Estimates, from a fitted model

# ML-estimated band gap [eV]; ML-estimated Debye temperature [kelvin]
NaAlO3: 4.78 532
Bi1.95Y0.05ClIO2: 1.90 170
CsSnAuS3: 2.44 133
Cs4S4Si: 3.56 140
GaSb0.96As0.04: 0.66 273
Ca3F18S2: 7.92 256
CoLiPS3: 1.73 294
Ni0.97Pt0.03C2N2: 2.11 305
TmN0.8Sb0.2: 1.01 344
CuS0.59PbSe2.41Sb: 0.91 179
O11Se3SiZn3: 4.86 337
Ba0.02Sr0.98Cd0.7P2 [P4/nmm, tetragonal]: 1.17 289
Al2EuS4 [Fddd, orthorhombic]: 3.00 306
GeIn2SnTe5: 0.65 166
KLaGe0.95Sn0.05S4: 3.29 222
S0.4O0.6: 3.53 214